Source of all values: a machine-learned model estimating the named method's output, not calculations or measurements. Some random noise has been added.

The estimated r2SCAN value of the minimum segregation energy (interface minus semiconductor interior, at the most favourable site) for one P atom in place of a host Si atom at the interface that Si(001) forms with amorphous Al2Ti2O7 (remark: an idealized interface; a learned potential made the glass) is -0.6 eV.
In this work, the segregation energy for an interstitial vanadium atom at the interface that SiGe(001) forms with Zn (remark: an idealized interface) at the estimated r2SCAN level is about -1.8 eV.
The predicted interface segregation energy (lowest-energy interface site minus semiconductor bulk site) for NbPt2 (relaxed from COD 1523673) on Si(111) with S at a site normally held by Si at the interface (remark: an idealized interface), using estimated r2SCAN, is -1.6 eV.
With estimated r2SCAN, the solute segregation energy (energy with the dopant at its preferred interface site less that with it in the semiconductor) for B on a host lattice site at the buried interface of Y2In (relaxed from COD 1539401)-covered Si(111) (remark: an idealized interface) is -1.1 eV.
For the segregation energy (energy change on moving the dopant from inside the semiconductor to its most stable interface site) of the Ti interstitial where IrSi (MnP type) meets Si(110) (remark: an idealized interface), estimated r2SCAN yields -1.82 eV.
Entry for the Ga-on-Si substitution located at the SiGe(001)/NiGa boundary (remark: an idealized interface): estimated r2SCAN solute segregation energy (energy with the dopant at its preferred interface site less that with it in the semiconductor) = about -0.8 eV.
In this work, the best-site segregation energy for substitutional N at the interface between GdSi2 and Si(110) (remark: an idealized interface) at the estimated r2SCAN level is -3.87 eV.
Applied to interstitial Ru in the interfacial region of Lu (hcp)/SiGe(001) (remark: an idealized interface), estimated r2SCAN gives the segregation energy as about -1.8 eV.
For a system consisting of Na at an interstitial site at an interface site in the Lu3Si5/Ge(110) stack (remark: an idealized interface), the estimated r2SCAN segregation energy (minimum dopant energy over interface sites minus its energy within the semiconductor) is about -0.9 eV.
The best-site segregation energy (interface minus semiconductor interior) for S substituting for Ge located at the Ge(110)/EuSi2 boundary (remark: an idealized interface), according to estimated r2SCAN, is -3.8 eV.
Our estimated r2SCAN estimate of the interfacial dopant segregation energy for one Si atom in place of a host Ge atom at the interface between Er3Si5 and Ge(110) (remark: an idealized interface) is 0.4 eV.
Estimated r2SCAN predicts the segregation energy (negative when the best interface site is more stable than a site inside the semiconductor) for an extra Li atom between lattice sites at the boundary between Ge(001) and a film of Tl (remark: an idealized interface) to be about -0.8 eV.
